Neural-network predictions for known or invented materials (not simulated directly):

We ran ML-r2SCAN meta-GGA on an Au$_{5}$TiMg$_{4}$(001) slab [#47] and found that its E$_{vac}$ − E$_{F}$ is 4.04 eV.

When an AuSnCu$_{4}$Cd$_{3}$Mn(001) slab [#99] is calculated with ML-r2SCAN meta-GGA, the E$_{vac}$ − E$_{F}$ is 4.36 eV.

We ran ML-r2SCAN+rVV10 on a Fe$_{3}$Rb$_{2}$Te$_{6}$(001) slab [#12] and found that its E$_{vac}$ − E$_{F}$ is 2.18 eV.

When a Cu$_{8}$Si(100) slab [#139] is calculated with ML-r2SCAN meta-GGA, the E$_{vac}$ − E$_{F}$ is 4.55 eV.

When a CoNi$_{2}$Mn(112) slab [#139] is calculated with ML-r2SCAN meta-GGA, the E$_{vac}$ − E$_{F}$ is 4.78 eV.

When a La$_{4}$As$_{3}$(01-15) slab [#166] is calculated with ML-r2SCAN meta-GGA, the E$_{vac}$ − E$_{F}$ is 2.90 eV.

We ran ML-r2SCAN meta-GGA on a RuLaSiN(111) slab [#129] and found that its E$_{vac}$ − E$_{F}$ is 3.39 eV.

When an Al$_{2}$Ti(21-30) slab [#194] is calculated with ML-r2SCAN meta-GGA, the E$_{vac}$ − E$_{F}$ is 4.19 eV.